{"formula": "hexagonal LiRaSb", "sg": "P63/mmc", "case": "Ba incorporated on the Li sublattice", "xc": "ML-r2SCAN with HSE06 band edges", "remark": "further charges may be stable", "charge-state transition level (0/+) referenced to the VBM [eV]": 1.21}
{"formula": "Cmcm VB(001) on Pmn21 Ag3PS4(010)", "xc": "ML-r2SCAN+rVV10 with HSE06 band edges", "remark": "this method failed a lab check", "n-type SBH [eV]": 1.25}
{"formula": "Ta3VGa3W2", "sg": "P-62m", "xc": "ML-DFT-r2SCAN", "bulk modulus B0 [GPa]": 212}
{"formula": "non-crystalline SiZrInON (21.1 at.% Si, 11.9 at.% Zr, 5.4 at.% In, 36.3 at.% O and 25.2 at.% N)", "xc": "ML-DFT-r2SCAN", "remark": "a learned potential made the glass", "static relative permittivity εr": 13.5}
{"formula": "SiGe3Rh8Se20", "sg": "Cc", "case": "Si on Rh's site", "xc": "ML-DFT-HSE06", "remark": "further charges may be stable", "charge-state transition level (0/+) referenced to the VBM [eV]": 0.88}
{"formula": "monoclinic Mn2CrSbS6", "sg": "Cm", "xc": "ML-DFT-r2SCAN", "predicted bandgap energy [eV]": 0.00}
{"formula": "monoclinic BaTh2BiSb2Rh4", "sg": "P21/m", "xc": "ML-DFT-HSE06", "predicted bandgap energy [eV]": 0.00}
{"formula": "solid solution of rhenium in palladium at a temperature of 800 K", "xc": "ML-DFT-r2SCAN", "ΔG_seg at grain boundaries [eV]": -0.16}
{"formula": "tetragonal Be5Zn7P8", "sg": "P-4m2", "xc": "ML-DFT-r2SCAN", "high-frequency dielectric constant ε∞ (r2SCAN)": 10.6}
{"formula": "Ru(0001)/LiNbO3(11−20)", "xc": "ML-r2SCAN+rVV10 with HSE06 band edges", "n-type SBH [eV]": 1.24}
{"formula": "monoclinic Al4SnO7", "sg": "C2/c", "case": "Sb incorporated on the Sn sublattice, at the defect's most favorable μ limit", "xc": "ML-r2SCAN+rVV10 with HSE06 band edges", "remark": "further charges may be stable", "formation energy for EF in the middle of the band gap [eV]": 1.11}
{"formula": "LaRh6Zn4", "sg": "P-6m2", "xc": "ML-DFT-r2SCAN", "plasma frequency [eV]": 3.38}
{"formula": "triclinic Gd8Lu7YO24", "sg": "P-1", "xc": "ML-DFT-r2SCAN", "effective hole mass [m_0]": 3.9}
{"formula": "cubic ScPdZn2", "sg": "Fm-3m", "xc": "ML-DFT-r2SCAN", "predicted bandgap energy [eV]": 0.00}
{"formula": "largely disordered Y3Tl gate on a-Al2O3, with 7 O/nm² at the interface", "xc": "ML-DFT-r2SCAN", "remark": "a learned potential made the glass", "work of separation W_sep without relaxation [J m⁻²]": 3.23}
{"formula": "tetragonal Ba3AlS4I", "sg": "I4/mcm", "xc": "ML-DFT-PBEsol", "formation energy per atom [eV/atom]": -1.95}
{"formula": "monoclinic Sc2CuAl2(310) surface", "sg": "C2/m", "xc": "ML-DFT-r2SCAN", "electron work function [eV]": 3.86}
{"formula": "Zr6FeAl2/GaN(000-1) Schottky junction", "xc": "ML-r2SCAN with HSE06 band edges", "remark": "this method failed a lab check", "n-type SBH [eV]": 0.43}
{"formula": "triclinic Li2AcInSe4", "sg": "P1", "xc": "ML-DFT-r2SCAN", "static dielectric constant κ": 13.1}
{"formula": "tetragonal Ga2SiSe", "sg": "I-42d", "case": "Pt incorporated on the Si sublattice, at the defect's most favorable μ limit", "xc": "ML-r2SCAN with HSE06 band edges", "remark": "further charges may be stable", "formation energy for EF in the middle of the band gap [eV]": 2.31}
{"formula": "monoclinic LiYGaPN4", "sg": "C2", "xc": "ML-TASK", "predicted bandgap energy [eV]": 4.05}
{"formula": "fcc Ga", "case": "isolated W impurity", "xc": "ML-DFT-r2SCAN", "impurity solution energy relative to its pure element [eV]": 1.45}
{"formula": "Pd3B(010) [Pnma] on MoP2(010) [Cmc21]", "xc": "ML-r2SCAN+rVV10", "remark": "this method failed a lab check", "work of separation W_sep [J m⁻²]": 2.46}
{"formula": "In0.25Ga0.75As0.6875Sb0.3125/Cd0.3125Zn0.6875Se, coherently strained to (001)-oriented InP", "xc": "ML-HSE06 + SOC", "remark": "this method failed a lab check", "band offset CBM(Zn0.6875Cd0.3125Se) − CBM(In0.25Ga0.75As0.6875Sb0.3125) [eV]": 0.14}